These calculated values have been blurred a little, so none is exact

We ran approximate HSE06 on a H_i interstitial next to an O interstitial in β-Ga2O3 (remark: the host may rearrange around H_i–O_i(0)) and found that its charge-neutral pair binding energy is 1.79 eV.